To the reader: each result here is what a machine-learned model estimates the named functional would give, not a calculation or measurement. Some random noise has been added.

In this work, the work of adhesion (energy per area to part the interface into relaxed surfaces, leaving the impurity where the energy is lower) for Mo(110) on ZrO2(001) (tetragonal zirconia structure) with an amount of F equivalent to 0.23 ML between them (remark: not checked against measurements) at the estimated r²SCAN level is 1.68 J m⁻².
If you need the relaxed work of separation (cost per unit area of detaching the film, with the impurity on the more favourable face) for SiO2(0001) (quartz structure) coated with W(110), with 9.7e14 S atoms per square centimetre at the boundary (remark: not checked against measurements), estimated r²SCAN gives 0.0 J m⁻².
In the case of the Ca(001)/WC-ended W2C(110) (ζ-Fe2N type) interface with O at a coverage of 1/2 ML (remark: this method has passed no lab check, and failed one on pairs that react), the work of adhesion (energy per area to part the interface into relaxed surfaces, leaving the impurity where the energy is lower) from estimated r2SCAN+rVV10 is 2.0 J m⁻².
System: a layer of CuPd(110) on a substrate of HfO2(101) (tetragonal zirconia structure) with S at a dose of 8.9e14 cm^-2 sandwiched between them (remark: not checked against measurements); functional: estimated r²SCAN; relaxed separation work: 0.14 J m⁻².
For Ag(001) on Al-ended Ti2AlN(0001) (211 MAX type) with Si at an areal density of 2.2 nm^-2 trapped beneath the film (remark: this method has passed no lab check, and failed one on pairs that react), the work of separation (relaxed separated slabs minus the joined interface, per unit area, with the impurity on its preferred side) at the estimated r2SCAN+rVV10 level of theory is about 2.4 J m⁻².
The relaxed adhesion energy (work per area to split the interface, minimized over which surface keeps the impurity) for Cd(0001) bonded to HfO2(110) (polar orthorhombic hafnia structure) with C at a dose of 5.5e14 cm^-2 in between (remark: this method failed a lab check: a work of adhesion's change between two substrates), according to estimated r2SCAN+rVV10, is 1.09 J m⁻².
Estimated relaxed separation work for an interface holding N impurities at 5.1e14 cm⁻² between Cu(001) and MgF2(110) (rutile type) (remark: not checked against measurements) (estimated r²SCAN): 0.0 J m⁻².
The estimated r2SCAN+rVV10 prediction for the work of separation after relaxation of the Bi(0001)/HfO2(110) (polar orthorhombic hafnia structure) interface after the addition of an amount of F equivalent to 2.12 ML (remark: this method failed a lab check: a work of adhesion's change between two substrates) is 1.43 J m⁻².
